* fluorite-type PtIn<sub>2</sub>(111)/cubic GaAs(100) interface: ML-r2SCAN+rVV10 (remark: this method failed a lab check) work of separation 1.30 J/m²
* monoclinic LiSr<sub>3</sub>IrO<sub>6</sub> (space group C2/c): ML-r2SCAN and HSE06 optical dielectric constant 4.38
* orthorhombic CaSrBi (space group P2<sub>1</sub>2<sub>1</sub>2): ML-r2SCAN, quasi-harmonic to first order mean linear thermal expansion coefficient at 300 K from r2SCAN 17.7 10⁻⁶/K
* tetragonal FeAuIn<sub>2</sub>(111) (space group P4/mmm): an ML model of the study of adsorption in HSE06 (starting from r2SCAN's structures) H adsorption energy (HSE06) -0.16 eV
* monoclinic Pt<sub>3</sub>Sn<sub>4</sub>(310) (space group C2/m): ML-r²SCAN surface energy 0.91 J/m²
* 1L HfS<sub>2</sub> on a Cr(100) electrode: ML-r2SCAN+rVV10 with HSE06 band edges (remark: this method failed a lab check) Schottky barrier Φ<sub>n</sub> 0.59 eV
* monoclinic RbCrF<sub>4</sub> (space group P2<sub>1</sub>/c): ML-HSE06 optical dielectric constant 2.24
* half-Heusler YNiSb(100): ML-r2SCAN+rVV10 surface energy 1.45 J/m²
* TiPt<sub>8</sub>/β-Ga<sub>2</sub>O<sub>3</sub>(-201) contact: ML-r²SCAN specific interfacial energy 1.21 J/m²
* amorphous Mg67Al26Ga4Zn3 oxide: ML-r2SCAN+rVV10 (remark: a learned potential made the glass) Young's modulus 127 GPa
* amorphous Se94Zr6 oxynitride with 10% N: ML-r2SCAN+rVV10 (remark: a learned potential made the glass) Young's modulus 38.9 GPa
* PbSn2O6 (space group C2/m), interstitial O: ML-r2SCAN with HSE06 band edges (remark: further charges may be stable) ε(0/+1) − E<sub>v</sub> 1.30 eV
* orthorhombic Ag<sub>2</sub>MnGeS<sub>4</sub> (space group Pmn2<sub>1</sub>): ML-r2SCAN and PBEsol+U optical dielectric constant 7.02
* monoclinic C<sub>6</sub>H<sub>13</sub>ClO<sub>4</sub> (space group P2/c): ML-r2SCAN+rVV10 m<sub>h</sub> 9.1 mₑ
* monoclinic Y<sub>2</sub>Sc (space group C2/m): ML-r²SCAN K<sub>0</sub> 43.3 GPa
* monoclinic SrTaF<sub>7</sub> (space group P2<sub>1</sub>/m), W<sub>Ta</sub>: ML-r2SCAN with HSE06 band edges (remark: further charges may be stable) ε(−1/0) − E<sub>v</sub> 6.22 eV